Please note that all values here are machine-learned estimates of the indicated method's results, not actual calculations or measurements. Some random noise has been added.

We consider one Nb atom in an interstitial position at the buried interface of Mo3Si (A15)-covered Ge (110) (remark: an idealized interface), for which the surrogate r2SCAN interfacial segregation energy (energy at the preferred interface site, taking the semiconductor interior as zero) is about -3.66 eV.
Result for the Ir (111)/Ti-terminated Ti2AlN (0001) boundary decorated with 3.7e14 B atoms per square centimetre (remark: this method has passed no lab check, and failed one on pairs that react), surrogate r2SCAN+rVV10 level, work of separation after relaxation: about 6.0 J/m².
The segregation energy (energy change on moving the dopant from inside the semiconductor to its most stable interface site) for an interstitial F atom at the interface of Tl on SiGe (110) (remark: an idealized interface), according to surrogate r2SCAN, is -2.1 eV.
When the Fe (110)/NiGe (011) boundary decorated with 4.7e14 atoms/cm² of N (remark: this method has passed no lab check, and failed one on pairs that react) is treated with surrogate r2SCAN+rVV10, the separation energy per unit area (after relaxation, impurity kept on the side that minimizes the energy) is 2.33 J/m².
Our surrogate r2SCAN+rVV10 estimate of the work of separation after relaxation for Ag (001) on Pd2Si (11-21) with F at 0.90 monolayer coverage where the two meet (remark: this method has passed no lab check, and failed one on pairs that react) is about 0.96 J/m².
For a system consisting of the Mo (110)/NaCl (110) interface with 1.4e15 Cl atoms per square centimetre (remark: not checked against measurements), the surrogate r2SCAN film-substrate work of separation (including relaxation, with the impurity remaining on the surface where it is more stable) is 0.4 J/m².
Note that the surrogate r2SCAN+rVV10 relaxed separation work (lower of the values for leaving the impurity on the film or on the substrate) for Ir (111) on CaWO4 (001) with C at a coverage of 0.46 ML between them (remark: this method failed a lab check: a work of adhesion's change between two substrates) is 0.4 J/m².
Evaluating the binding energy (positive if they attract) (between neutral defects) for the complex formed by an interstitial aluminum atom and molybdenum incorporated on the gallium sublattice in CuAu-I ordered InGaAs2 (alloy in an ordered configuration) with surrogate HSE06 gives 0.6 eV.
Note on Al (111) on Ti-terminated Ti5Si3 (0001) with an amount of Si equivalent to 0.14 ML where the two meet (remark: not checked against measurements): relaxed work of separation with surrogate r2SCAN is 2.4 J/m².
The E_bind (positive if bound) for neutral defects that surrogate HSE06 assigns to a defect pair of a substitutional Te dopant and a B interstitial defect (Te_{Si}–B_{i}) in diamond cubic Si is about 1.17 eV.
The surrogate r2SCAN data give the relaxed work of separation (impurity left on the energetically preferred surface) for the NiAl (110)/YOF (0001) interface with O at a coverage of 3/4 ML (remark: not checked against measurements) as 0.46 J/m².
The interface segregation energy (lowest-energy interface site minus semiconductor bulk site) that surrogate r2SCAN assigns to one S atom in an interstitial position at the interface of GdSi2 on Si (001) (remark: an idealized interface) is about -4.2 eV.
